Machine-learning estimates, not calculations

A Te substitutional on Si complexed with the Ni interstitial in 4H-carborundum in P63mc was studied in ML-estimated HSE06 hybrid DFT, where its complex binding energy for Te_Si× + Ni_i× ⇌ (Te_Si–Ni_i)× (isolated defects minus complex) equals 0.71 eV. A P substitutional on Zn complexed with a Si substitutional on Zn in cubic zinc monoselenide was studied in ML-predicted HSE06 hybrid DFT, where its complex binding energy for neutral defects (isolated defects minus complex) equals 1.04 eV. A Fe substitutional on Ga complexed with an Y substitutional on Ga in monoclinic gallium sesquioxide was studied in ML-predicted HSE06 hybrid DFT (remark: shallow levels aren't counted), where its (+/0) donor level below the conduction band equals 3.4 eV. A Cd substitutional on Hf complexed with an In substitutional on Hf in o-hafnium(IV) oxide in Pca21 was studied in ML-HSE06 hybrid DFT, where its complex binding energy for Fermi level at the host's own trapped hole's level (isolated defects minus complex) equals 0.43 eV.